Learned estimates of DFT results for possibly hypothetical materials

| compound | symmetry | theory | remark | result |
|---|---|---|---|---|
| PtMnLi4O6 | C2 | ML-r2SCAN+U | - | mh* 3.9 m_e |
| a-(Al2O3)0.643(Nb2O5)0.143(HfO2)0.214 | - | ML-DFT (r2SCAN) | a learned potential made the glass | εs 12.2 |
| Ca2Te2 | Immm | ML-hybrid DFT (HSE06) | - | electronic dielectric constant 5.67 |
| Sc3C | P-3m1 | ML-DFT-PBEsol | - | shear elastic modulus 35.9 GPa |